Machine-learning estimates, not calculations

Task: estimate the ML-estimated HSE06 result for rhenium replacing a gallium atom beside calcium at a gallium site in monoclinic Ga2O3 (remark: shallow levels aren't counted).
Answer: charge transition level (+3/+2) below the conduction band minimum 2.98 eV

Task: estimate the ML-HSE06 result for a complex of a single O vacancy and a single Mo atom replacing Hf at nearest-neighbour separation in monoclinic HfO2 (remark: shallow levels aren't counted).
Answer: transition level below conduction band (+2/+1) 2.35 eV

Task: estimate the ML-estimated HSE06 result for a single Zr atom replacing Al paired with P at a site normally held by O at nearest-neighbour distance in sapphire (Al2O3) (remark: shallow levels aren't counted).
Answer: transition level below conduction band (+4/+3) 6.61 eV